## ZnSiSnSe₂S₂(12-1) (space group P1, no. 1), from the bulk band edges
ML-HSE06 results
IP: 6.2 eV

## cesium thallium chloride CsTl₃Cl₆ (space group P2₁/c, no. 14), (110) slab, from the bulk band edges
ML-HSE06 results
IP: 6.8 eV

## aluminum gallium iron fluoride Al₃Ga₂Fe₅F₂₅ (space group I-4, no. 82), (100) slab, from the bulk band edges
ML-HSE06 results
IP: 6.8 eV

## CoSbTe(110) (space group P2₁3, no. 198), from the bulk band edges
ML-HSE06 results
IP: 5.2 eV

## chalcopyrite MgGeAs₂(001), from the bulk band edges
ML-HSE06 results
IP: 5.5 eV

## Ba4SrSn5O15 (space group P4/mmm), (112) surface, from the bulk band edges
ML-r2SCAN results
IP: 5.8 eV

## ZnGe2MoO8 (space group P2), (10-1) surface, from the bulk band edges
ML-r²SCAN+rVV10 results
IP: 8.4 eV

## americium vanadium oxide AmVO₄ (space group Fddd, no. 70), (111) slab, from the bulk band edges
ML-HSE06 results
IP: 6.9 eV

## Na2Mo3Se4 (space group P-1), (001) surface, from the bulk band edges
ML-HSE06 results
IP: 3.6 eV

## Ba2YAg5Te6 (space group C2/m), (20-1) surface, from the bulk band edges
ML-r2SCAN results
IP: 4.7 eV

## SbSc3S6 (space group Fddd), (011) surface, from the bulk band edges
ML-HSE06 results
IP: 5.9 eV

## lithium bismuth sulfide LiBi₃S₅ (space group C2/m, no. 12), (131) slab, from the bulk band edges
ML-r2SCAN results
IP: 5.2 eV

## Na2PbUO6 (space group R3), (01-12) surface, from the bulk band edges
ML-r2SCAN results
IP: 6.1 eV

## titanium vanadium oxide TiV₂O₇ (space group C2, no. 5), (100) slab, from the bulk band edges
ML-HSE06 results
IP: 9.4 eV

## Y(SeO₃)Cl(210) (space group Pnma, no. 62), from the bulk band edges
ML-r2SCAN results
IP: 7.6 eV

## barium tantalum oxide BaTa₂O₆ (space group Pbam, no. 55), (010) slab, from the bulk band edges
ML-HSE06 results
IP: 6.6 eV

## GaSb₂N₄I(20-1) (space group C2/m, no. 12), from the bulk band edges
ML-HSE06 results
IP: 6.0 eV

## magnesium thorium nitride MgThN₂ (space group P3m1, no. 156), (0001) slab, from the bulk band edges
ML-r2SCAN results
IP: 3.4 eV

## cadmium tantalum fluoride CdTaF₆ (space group P-1, no. 2), (301) slab, from the bulk band edges
ML-r²SCAN+U results
IP: 5.1 eV

## CuInOS(011) (space group I2₁2₁2₁, no. 24), from the bulk band edges
ML-r²SCAN+rVV10 results
IP: 5.2 eV

## LiC₂N₃(100) (space group Cmc2₁, no. 36), from the bulk band edges
ML-HSE06 results
IP: 7.2 eV

## Tl2VBrCl5 (space group Imm2), (112) surface, from the bulk band edges
ML-r²SCAN+rVV10 results
IP: 6.7 eV

## cesium praseodymium thallium sulfide Cs₂PrTlS₄ (space group R-3m, no. 166), (0001) slab, from the bulk band edges
ML-r²SCAN+rVV10 results
remark: 4f levels left out
IP: 3.0 eV

## americium oxide Am₂O₃ (space group P31c, no. 159), (10-10) slab, from the bulk band edges
ML-r2SCAN results
IP: 3.6 eV